Surrogate-model predictions

Task: estimate the estimated HSE06 result for a complex of Be on the W site and Sn on the W site (Be$_{\mathrm{W}}$–Sn$_{\mathrm{W}}$) in 2H-tungsten(IV) selenide (remark: shallow levels aren't counted).
Answer: (2-/3-) level relative to the valence band maximum 1.39 eV

Task: estimate the ML-estimated HSE06 result for a complex of Cu on the Al site and Zn on the Al site (Cu$_{\mathrm{Al}}$–Zn$_{\mathrm{Al}}$) in α-aluminum(III) oxide (remark: shallow levels aren't counted).
Answer: (2+/+) level relative to the valence band maximum 0.18 eV

Q: What does ML-predicted HSE06 give for Be on Hf's site next to Sn on Hf's site in monoclinic HfO2 (P21/c) (remark: shallow levels aren't counted)?
A: The (2+/+) level relative to the valence band maximum is 0.24 eV.

Q: What does ML-predicted HSE06 give for a complex of F on the O site and the O self-interstitial (F$_{\mathrm{O}}$–O$_{\mathrm{i}}$) in α-quartz silicon(IV) oxide (P3$_{2}$21, no. 154) (remark: shallow levels aren't counted)?
A: The acceptor ionization energy (0/-) is 2.4 eV.